Estimated by a model fitted to DFT

formula, symmetry, case, functional, remark, result
InGaZnO4, P2/m, "Sr in place of one Ga atom beside F substituting for O, an ordered alloy", surrogate HSE06, -, complex binding energy for total charge +1 0.58 eV
rutile GeO2, -, K_i defect paired with the La_Ge substitutional defect at nearest-neighbour distance, surrogate HSE06, -, binding energy of the pair in charge state +2 0.14 eV
wurtzite GaN, -, Mg on Ga's site next to Sb on Ga's site, estimated HSE06, -, "complex binding energy, Mg_Ga(-1) + Sb_Ga(+2) → Mg_Ga–Sb_Ga(+1) 0.9 eV"
monoclinic HfO2, P21/c, O occupying one Hf site adjacent to Fe on the Hf sublattice, ML-estimated HSE06, shallow levels aren't counted, ε(+3/+2) above the valence band maximum 0.25 eV
zinc-blende GaAs, -, "extra, interstitial copper atom beside a chromium interstitial", ML-HSE06, -, charge-neutral pair binding energy 0.55 eV
β-Si3N4, P63/m, Sr in place of one Si atom next to a vacant Si site, ML-HSE06, shallow levels aren't counted, -4/-5 thermodynamic level (from VBM) 3.96 eV
bixbyite In2O3, Ia-3, first-neighbour pair formed by an interstitial O atom and one Na atom in an interstitial position, surrogate HSE06, -, equilibrium binding energy at the host's own trapped hole's level -0.74 eV
Si-I, -, interstitial C and the Si monovacancy on neighbouring sites, estimated HSE06, -, energy gain upon v_Si(0) + C_i(+1) → v_Si–C_i(+1) 3.17 eV
HfZrO4, Pc, "S at a site normally held by O directly beside the O monovacancy, an ordered alloy", surrogate HSE06, -, association energy for S_O(0) + v_O(-2) → S_O–v_O(-2) 0.49 eV
α-quartz SiO2, -, single Al atom replacing Si in the first coordination shell of one O atom in an interstitial position, ML-estimated HSE06, -, reaction energy gain for Al_Si(-1) + O_i(-2) → Al_Si–O_i(-3) -1.47 eV
monoclinic ZrO2, -, chlorine atom at an interstitial site beside lanthanum replacing a zirconium atom, surrogate HSE06, shallow levels aren't counted, ε(+3/+2) above the valence band maximum 0.09 eV
zinc-blende AlAs, -, nearest-neighbour configuration of the S_As substitutional defect and an interstitial Cl atom, ML-HSE06, -, binding energy (positive if they attract) (S_As(+1) + Cl_i(-1) → S_As–Cl_i(0)) 0.88 eV
θ-Al2O3, C2/m, scandium in place of one aluminum atom next to silicon in place of one oxygen atom, estimated HSE06, -, binding energy (positive if they attract) (Sc_Al(0) + Si_O(-1) → Sc_Al–Si_O(-1)) 0.23 eV
wurtzite ZnO, -, Na on Zn's site next to interstitial F, estimated HSE06, shallow levels aren't counted, ε(-1/-2) referenced to the valence band edge 1.3 eV
zinc-blende SiGe, F-43m, "F_i defect adjacent to the Cr_Ge substitutional defect, an ordered alloy", ML-predicted HSE06, -, binding energy (Fermi level at the valence band's top) 0.55 eV
zinc-blende ZnSe, -, single Be atom replacing Zn and Be on the Zn sublattice on neighbouring sites, ML-predicted HSE06, -, equilibrium binding energy at the conduction band's bottom 0.01 eV
2H-WSe2, -, Be on W's site next to Nb on W's site, ML-estimated HSE06, shallow levels aren't counted, transition level above valence band (-1/-2) 0.83 eV
Al, -, "Cd(Al) diffusing via V(Al), fcc", ML-predicted r2SCAN, -, migration barrier 0.79 eV
tetragonal SrTiO3, -, As on Sr's site next to Cd on Ti's site, ML-predicted HSE06, -, binding energy (positive if they attract) (As_Sr(+1) + Cd_Ti(-2) → As_Sr–Cd_Ti(-1)) 0.39 eV
ZrSiO4, I41/amd, "interstitial vanadium (V, which isn't a vacancy) next to interstitial vanadium (V, which isn't a vacancy)", ML-predicted HSE06, -, binding energy for vanadium_i^+ + vanadium_i^+ ⇌ (vanadium_i–vanadium_i)^2+ (> 0 is attractive) 0.76 eV
HfSiO4, I41/amd, one Na atom in place of a host Si atom next to the Y_Hf substitutional defect, ML-HSE06, shallow levels aren't counted, location of ε(+2/+1) above the valence band edge 0.1 eV
wurtzite AlN, -, In on the Al site beside a Ge atom occupying an Al site, estimated HSE06, -, energy released by the reaction Ge_Al(+1) + In_Al(0) → Ge_Al–In_Al(+1) 0 eV
C, -, "Cl_C + V_C complex carrying total charge +1, diamond-cubic", ML-r2SCAN, -, kinetic barrier to long-range diffusion 6.92 eV
4H-SiC, P63mc, nearest-neighbour pair of the Al_C substitutional defect and Cl substituting for C, ML-predicted HSE06, shallow levels aren't counted, +3/+2 charge-state transition energy above the VBM 0.18 eV
cuprite (Cu2O), -, P on Cu's site next to interstitial H, ML-predicted HSE06, -, binding energy of the complex formed via P_Cu(+1) + H_i(0) → P_Cu–H_i(+1) 1.36 eV
Ag, Fm-3m, "vacancy-mediated Au diffusion, fcc, on Ag's site, paired with a vacancy of Ag", estimated r2SCAN, -, migration barrier 0.82 eV
wurtzite BeO, P63mc, P_O-Si_O complex, surrogate HSE06, shallow levels aren't counted, E(0/-1) − E_VBM 4.63 eV
GaSb, -, "vacancy-assisted Si on Ga sites (with V_Ga) [-2], zinc-blende", ML-estimated HSE06, -, hopping barrier for long-range diffusion 1.96 eV
cassiterite (SnO2), -, nearest-neighbour pair of Ta on the Sn sublattice and a single C atom replacing Sn, ML-estimated HSE06, -, binding energy (positive if they attract) (C_Sn(0) + Ta_Sn(+1) → C_Sn–Ta_Sn(+1)) 0.51 eV
ZnTe, F-43m, "interstitial Ti diffusion, zinc-blende, charge +3", surrogate r2SCAN, -, kinetic barrier to long-range diffusion 1.38 eV
ceria (CeO2), Fm-3m, V_O vacancy paired with a N atom at an interstitial site, ML-predicted HSE06, shallow levels aren't counted, transition level for +3/+1 relative to the VBM 1.68 eV
cubic Sc2O3, Ia-3, one Re atom in place of a host Sc atom and N occupying one O site side by side, surrogate HSE06, -, reaction energy gain for N_O(-1) + Re_Sc(0) → N_O–Re_Sc(-1) 0.61 eV